{"compound": "PbHfO3/SrSnO3 on KTaO3(001)", "method": "an ML model of a dielectric-dependent hybrid + SOC", "remark": "this method failed a lab check", "valence band offset (PbHfO₃ relative to SrSnO₃) [eV]": 1.4}
{"compound": "SrZrₓSn₁₋ₓO₃ (x = 0.75)/SrHfₓTi₁₋ₓO₃ (x = 0.25) on LaIn₀.₅Lu₀.₅O₃(001)", "method": "an ML model of a dielectric-dependent hybrid + SOC", "remark": "this method failed a lab check", "valence band offset (SrZr₀.₇₅Sn₀.₂₅O₃ relative to SrHf₀.₂₅Ti₀.₇₅O₃) [eV]": -0.8}
{"compound": "PbZrₓSn₁₋ₓO₃ (x = 0.75)/SrZrO₃ on BaSnO₃(001)", "method": "an ML model of a dielectric-dependent hybrid + SOC", "remark": "this method failed a lab check", "valence band offset (PbZr₀.₇₅Sn₀.₂₅O₃ relative to SrZrO₃) [eV]": 1.1}
{"compound": "β-Al1.5Ga0.5O3/β-Al0.5In1.5O3 on β-Ga2O3(010)", "method": "an ML model of a dielectric-dependent hybrid + SOC", "remark": "this method failed a lab check", "valence band offset (β-Al₁.₅Ga₀.₅O₃ relative to β-Al₀.₅In₁.₅O₃) [eV]": -0.4}
{"compound": "BaZrO₃/La₀.₅Bi₀.₅Lu₀.₅Y₀.₅O₃ on SrTiO₃(001)", "method": "an ML model of a dielectric-dependent hybrid + SOC", "remark": "this method failed a lab check", "valence band offset (BaZrO₃ relative to La₀.₅Bi₀.₅Lu₀.₅Y₀.₅O₃) [eV]": -1.4}
{"compound": "β-(InₓGa₁₋ₓ)₂O₃ (x = 0.125)/β-(AlₓGa₁₋ₓ)₂O₃ (x = 0.75) on β-Al₀.₂₅Ga₁.₇₅O₃(001)", "method": "an ML model of a dielectric-dependent hybrid + SOC", "remark": "this method failed a lab check", "valence band offset (β-In₀.₂₅Ga₁.₇₅O₃ relative to β-Al₁.₅Ga₀.₅O₃) [eV]": 0.3}
{"compound": "β-Al1.25In0.5Ga0.25O3/β-AlIn0.5Ga0.5O3 on β-Al0.5Ga1.5O3(001)", "method": "an ML model of a dielectric-dependent hybrid + SOC", "remark": "this method failed a lab check", "valence band offset (β-Al₁.₂₅In₀.₅Ga₀.₂₅O₃ relative to β-AlIn₀.₅Ga₀.₅O₃) [eV]": -0.1}
{"compound": "La0.5Y0.5ScO3/BiScO3 on AgSbO3(001)", "method": "an ML model of a dielectric-dependent hybrid + SOC", "remark": "this method failed a lab check", "valence band offset (La₀.₅Y₀.₅ScO₃ relative to BiScO₃) [eV]": -1.0}
{"compound": "β-(AlₓGa₁₋ₓ)₂O₃ (x = 0.375)/β-Al₂O₃ on β-Al₀.₇₅In₀.₅Ga₀.₇₅O₃(2̄01)", "method": "an ML model of a dielectric-dependent hybrid + SOC", "remark": "this method failed a lab check", "valence band offset (β-Al₀.₇₅Ga₁.₂₅O₃ relative to β-Al₂O₃) [eV]": 0.3}
{"compound": "LaₓBi₁₋ₓScO₃ (x = 0.5)/SrTiₓGe₁₋ₓO₃ (x = 0.75) on KTa₀.₅Nb₀.₅O₃(001)", "method": "an ML model of a dielectric-dependent hybrid + SOC", "remark": "this method failed a lab check", "valence band offset (La₀.₅Bi₀.₅ScO₃ relative to SrTi₀.₇₅Ge₀.₂₅O₃) [eV]": 0.7}
{"compound": "AgNbO₃/BaₓPb₁₋ₓTiO₃ (x = 0.5) on LaInO₃(001)", "method": "an ML model of a dielectric-dependent hybrid + SOC", "remark": "this method failed a lab check", "valence band offset (AgNbO₃ relative to Ba₀.₅Pb₀.₅TiO₃) [eV]": 0.0}
{"compound": "LaₓY₁₋ₓLuO₃ (x = 0.5)/LaScO₃ on Ca₀.₅Pb₀.₅Hf₀.₂₅Sn₀.₇₅O₃(001)", "method": "an ML model of a dielectric-dependent hybrid + SOC", "remark": "this method failed a lab check", "valence band offset (La₀.₅Y₀.₅LuO₃ relative to LaScO₃) [eV]": 0.5}
{"compound": "NaSbO₃/PbZrₓGe₁₋ₓO₃ (x = 0.25) on Y₀.₅Bi₀.₅Ga₀.₂₅Lu₀.₇₅O₃(001)", "method": "an ML model of a dielectric-dependent hybrid + SOC", "remark": "this method failed a lab check", "valence band offset (NaSbO₃ relative to PbZr₀.₂₅Ge₀.₇₅O₃) [eV]": -1.3}
{"compound": "NaSbO3/CaZrO3 on YScO3(001)", "method": "an ML model of a dielectric-dependent hybrid + SOC", "remark": "this method failed a lab check", "valence band offset (NaSbO₃ relative to CaZrO₃) [eV]": -0.4}
{"compound": "β-(AlₓGa₁₋ₓ)₂O₃ (x = 0.75)/β-AlₓIn₁₋ₓGaO₃ (x = 0.75) on β-Ga₂O₃(010)", "method": "an ML model of a dielectric-dependent hybrid + SOC", "remark": "this method failed a lab check", "valence band offset (β-Al₁.₅Ga₀.₅O₃ relative to β-Al₀.₇₅In₀.₂₅GaO₃) [eV]": -0.1}
{"compound": "PbZrₓTi₁₋ₓO₃ (x = 0.25)/SrₓPb₁₋ₓHfO₃ (x = 0.5) on KTaO₃(001)", "method": "an ML model of a dielectric-dependent hybrid + SOC", "remark": "this method failed a lab check", "valence band offset (PbZr₀.₂₅Ti₀.₇₅O₃ relative to Sr₀.₅Pb₀.₅HfO₃) [eV]": 0.1}
{"compound": "β-Al₀.₇₅In₀.₅Ga₀.₇₅O₃/β-AlGaO₃ on β-Al₀.₂₅Ga₁.₇₅O₃(2̄01)", "method": "an ML model of a dielectric-dependent hybrid + SOC", "remark": "this method failed a lab check", "valence band offset (β-Al₀.₇₅In₀.₅Ga₀.₇₅O₃ relative to β-AlGaO₃) [eV]": 0.5}
{"compound": "Ba0.5Pb0.5Hf0.25Sn0.75O3/PbTi0.5Ge0.5O3 on BaTiO3(001)", "method": "an ML model of a dielectric-dependent hybrid + SOC", "remark": "this method failed a lab check", "valence band offset (Ba₀.₅Pb₀.₅Hf₀.₂₅Sn₀.₇₅O₃ relative to PbTi₀.₅Ge₀.₅O₃) [eV]": -0.8}
{"compound": "NaTaO₃/KSbO₃ on K₀.₅Ag₀.₅NbO₃(001)", "method": "an ML model of a dielectric-dependent hybrid + SOC", "remark": "this method failed a lab check", "valence band offset (NaTaO₃ relative to KSbO₃) [eV]": 0.1}
{"compound": "Sr₀.₅Ca₀.₅Hf₀.₂₅Sn₀.₇₅O₃/SrSnO₃ on La₀.₅Bi₀.₅Al₀.₂₅In₀.₇₅O₃(001)", "method": "an ML model of a dielectric-dependent hybrid + SOC", "remark": "this method failed a lab check", "valence band offset (Sr₀.₅Ca₀.₅Hf₀.₂₅Sn₀.₇₅O₃ relative to SrSnO₃) [eV]": 0.0}
{"compound": "LaScO₃/Ba₀.₅Pb₀.₅Zr₀.₇₅Ti₀.₂₅O₃ on PbSnO₃(001)", "method": "an ML model of a dielectric-dependent hybrid + SOC", "remark": "this method failed a lab check", "valence band offset (LaScO₃ relative to Ba₀.₅Pb₀.₅Zr₀.₇₅Ti₀.₂₅O₃) [eV]": -0.6}
{"compound": "NaNbO₃/PbHfₓSn₁₋ₓO₃ (x = 0.25) on PrScO₃(001)", "method": "an ML model of a dielectric-dependent hybrid + SOC", "remark": "this method failed a lab check", "valence band offset (NaNbO₃ relative to PbHf₀.₂₅Sn₀.₇₅O₃) [eV]": -0.4}
{"compound": "Ca₀.₅Pb₀.₅Zr₀.₅Ge₀.₅O₃/NaTaₓSb₁₋ₓO₃ (x = 0.25) on La₀.₅Y₀.₅AlO₃(001)", "method": "an ML model of a dielectric-dependent hybrid + SOC", "remark": "this method failed a lab check", "valence band offset (Ca₀.₅Pb₀.₅Zr₀.₅Ge₀.₅O₃ relative to NaTa₀.₂₅Sb₀.₇₅O₃) [eV]": 2.0}
{"compound": "β-(InₓGa₁₋ₓ)₂O₃ (x = 0.25)/β-AlInₓGa₁₋ₓO₃ (x = 0.25) on β-Al₀.₇₅Ga₁.₂₅O₃(2̄01)", "method": "an ML model of a dielectric-dependent hybrid + SOC", "remark": "this method failed a lab check", "valence band offset (β-In₀.₅Ga₁.₅O₃ relative to β-AlIn₀.₂₅Ga₀.₇₅O₃) [eV]": 0.4}
{"compound": "YScₓIn₁₋ₓO₃ (x = 0.25)/PbTiO₃ on Ba₀.₅Sr₀.₅ZrO₃(001)", "method": "an ML model of a dielectric-dependent hybrid + SOC", "remark": "this method failed a lab check", "valence band offset (YSc₀.₂₅In₀.₇₅O₃ relative to PbTiO₃) [eV]": -1.0}
{"compound": "SrHfO₃/SrSnO₃ on PbSnO₃(001)", "method": "an ML model of a dielectric-dependent hybrid + SOC", "remark": "this method failed a lab check", "valence band offset (SrHfO₃ relative to SrSnO₃) [eV]": 0.1}
{"compound": "β-(AlₓGa₁₋ₓ)₂O₃ (x = 0.625)/β-Ga₂O₃ on β-In₀.₂₅Ga₁.₇₅O₃(2̄01)", "method": "an ML model of a dielectric-dependent hybrid + SOC", "remark": "this method failed a lab check", "valence band offset (β-Al₁.₂₅Ga₀.₇₅O₃ relative to β-Ga₂O₃) [eV]": -0.2}
{"compound": "BaTiO₃/KTaₓNb₁₋ₓO₃ (x = 0.5) on YInO₃(001)", "method": "an ML model of a dielectric-dependent hybrid + SOC", "remark": "this method failed a lab check", "valence band offset (BaTiO₃ relative to KTa₀.₅Nb₀.₅O₃) [eV]": 0.2}
{"compound": "β-(AlₓGa₁₋ₓ)₂O₃ (x = 0.375)/β-(InₓGa₁₋ₓ)₂O₃ (x = 0.125) on β-AlIn₀.₂₅Ga₀.₇₅O₃(2̄01)", "method": "an ML model of a dielectric-dependent hybrid + SOC", "remark": "this method failed a lab check", "valence band offset (β-Al₀.₇₅Ga₁.₂₅O₃ relative to β-In₀.₂₅Ga₁.₇₅O₃) [eV]": -0.3}
{"compound": "SrTiO₃/SrZrₓHf₁₋ₓO₃ (x = 0.5) on NaNbO₃(001)", "method": "an ML model of a dielectric-dependent hybrid + SOC", "remark": "this method failed a lab check", "valence band offset (SrTiO₃ relative to SrZr₀.₅Hf₀.₅O₃) [eV]": 0.7}
{"compound": "β-AlGaO₃/β-AlₓIn₁₋ₓGaO₃ (x = 0.75) on β-Al₀.₇₅In₀.₂₅GaO₃(2̄01)", "method": "an ML model of a dielectric-dependent hybrid + SOC", "remark": "this method failed a lab check", "valence band offset (β-AlGaO₃ relative to β-Al₀.₇₅In₀.₂₅GaO₃) [eV]": -0.2}
{"compound": "KTaO₃/Ba₀.₅Ca₀.₅Zr₀.₂₅Hf₀.₇₅O₃ on LaAl₀.₂₅Sc₀.₇₅O₃(001)", "method": "an ML model of a dielectric-dependent hybrid + SOC", "remark": "this method failed a lab check", "valence band offset (KTaO₃ relative to Ba₀.₅Ca₀.₅Zr₀.₂₅Hf₀.₇₅O₃) [eV]": 0.3}